Predictions of a model fitted to DFT for real and hypothetical materials (not calculations)

Calculations on Fm-3m LuN(100) on P42/mnm SnO2(100), fit 2 with ML-r²SCAN+rVV10 (remark: this method failed a lab check) yield a work of separation per unit area of 1.03 J/m2.